formula & theory & remark & static dielectric constant \\
\hline
a-SiO₂-B₂O₃-Al₂O₃ (molar ratio 77.3:16.6:6.1) & ML-r²SCAN & a learned potential made the glass & 3.9 \\
amorphous Ga28As10Te62 & ML-r²SCAN & a learned potential made the glass & 19 \\
a-Zr₀.₇₁B₀.₂₉O₀.₈N₀.₇₁ & ML-r²SCAN & a learned potential made the glass & 23 \\
a-Ta₂O₅-HfO₂-B₂O₃ (molar ratio 61.3:31.9:6.7) & ML-r²SCAN & a learned potential made the glass & 17 \\
a-Al₀.₅₆Si₀.₄₄O₁.₄₇N₀.₁₆ & ML-r²SCAN & a learned potential made the glass & 6.7 \\
a-Ta₂O₅-GeO₂-BaO (molar ratio 44.9:37.7:17.4) & ML-r²SCAN & a learned potential made the glass & 14 \\
amorphous Hf oxynitride with 79% N & ML-r²SCAN & a learned potential made the glass & 26 \\
a-ZnO-SiO₂-CaO-GeO₂ (molar ratio 43:21:21:15) & ML-r²SCAN & a learned potential made the glass & 10 \\
a-Y₂O₃-Bi₂O₃ (molar ratio 69:31) & ML-r²SCAN & a learned potential made the glass & 21 \\
a-Sb₅₆S₃₂Ti₁₂ & ML-r²SCAN & a learned potential made the glass & 34 \\
a-Se₄₃S₃₄In₂₃ & ML-r²SCAN & a learned potential made the glass & 14 \\
a-Bi₂O₃-ZrO₂-Ta₂O₅ (molar ratio 39.8:49.6:10.5) & ML-r²SCAN & a learned potential made the glass & 26 \\
amorphous Hf48La42Te10 oxide & ML-r²SCAN & a learned potential made the glass & 21 \\
a-SnO₂-K₂O-SiO₂ (molar ratio 59.4:14.3:26.3) & ML-r²SCAN & a learned potential made the glass & 10 \\
amorphous Si42Ni34Mg24 oxide & ML-r²SCAN & a learned potential made the glass & 8 \\
a-In₂O₃-ZnO-SnO₂-ZrO₂ (molar ratio 42.9:32.9:17.1:7.1) & ML-r²SCAN & a learned potential made the glass & 16 \\